Approximate values from a learned model for known or invented materials (not calculations).

At the ML-DFT (r2SCAN) level, Y5TeOsRu (I4/mcm) shows a density of 6.9 g/cm³.
According to ML-r2SCAN+U, NaTi(HAsO₄)(AsO₄) (Pc, No. 7) has a density of 3.5 g/cm³.
According to ML-DFT (r2SCAN), Ac₃Si₂O (C2/c, No. 15) has a density of 7.2 g/cm³.
According to ML-HSE06+D3, Sb₂TeSeN₄O₅ (C2/m, No. 12) has a density of 4.6 g/cm³.
At the ML-r2SCAN+rVV10 level, MnTl4In3Te3S (P21/c) shows a density of 7.5 g/cm³.
At the ML-DFT (r2SCAN) level, Mg₅Al₃ (P6₃/mcm, No. 193) shows a density of 2.0 g/cm³.
At the ML-DFT (r2SCAN) level, Sr₂Ag₃Zn (R3̄m, No. 166) shows a density of 6.6 g/cm³.
At the ML-r2SCAN+rVV10 level, HfTa₇Te₈S₇ (Fd3̄m, No. 227) shows a density of 8.1 g/cm³.